Estimates, from a fitted model

Columns: ML-estimated formation enthalpy [eV/atom]; ML-estimated thermal conductivity [W/m·K]
Co0.9Ir0.1As2.92: -0.28, 11.1
Sr3Sc2F12: -4.26, 2.65
MgCu: -0.10, 195
ZnH2Cl2O: -1.26, 1.29
Ta4Pb: 0.01, 13.8
CuGa2O4: -1.85, 6.2
Ti3PtCl16: -1.45, 1.07
LaH0.92I1.8Br0.2 (P63/mmc): -1.61, 1.63
Sm(SH)3: -1.01, 1.45
Mn0.97Ca0.03As0.968: -0.33, 7.4
HNO2: -0.35, 2.24
Hf14Ag51: -0.07, 43.0
CoCl2O6: -0.32, 2.28
V5Se: -0.32, 7.0
KLa2PO6: -3.31, 2.11
AsCd3Sb3: -0.07, 1.06
tetragonal Ba3Mo2N6 (I4/mmm): -0.87, 3.75
Rb3GaCu2S2O11: -1.77, 1.82
Y5P3: -1.45, 4.83
Nb5S4: -0.99, 10.9
Rb2SiI6: -0.99, 0.453
ZnGe2O5: -1.94, 5.7